Properties predicted by machine learning for materials that may not exist (not simulated directly):

With ML-r2SCAN, we obtain for KCeVO5 in C2/c a formation energy of -2.96 eV per atom.
With ML-r2SCAN, we obtain for Rb4GeO3 in Pbca a formation energy of -1.46 eV per atom.
Calculations on Y₇CoB₂Ir₁₂Ru₂Rh₆ in #166 with ML-r2SCAN yield a formation energy of -0.66 eV per atom.
Calculations on CuTiLi₃HS₂ in #156 with ML-r2SCAN+rVV10 yield a formation energy of -0.97 eV per atom.
With ML-r2SCAN+rVV10, we obtain for Cu₂NbAsSe₆ in #47 a formation energy of -0.36 eV per atom.
With ML-r2SCAN+rVV10, we obtain for MnNbSe3 in Pnma a formation energy of -0.89 eV per atom.
Calculations on Cu₈Ga₁₂LaCa in #99 with ML-r2SCAN yield a formation energy of -0.26 eV per atom.
Calculations on Tl2MgHfSe4 in P2/m with ML-r2SCAN+rVV10 yield a formation energy of -1.14 eV per atom.